Surrogate-model predictions

monoclinic HfO2 (space group P21/c), Mg on Hf's site next to P on O's site by estimated HSE06 → binding energy (positive if they attract) (Fermi level at the conduction band's bottom) -0.28 eV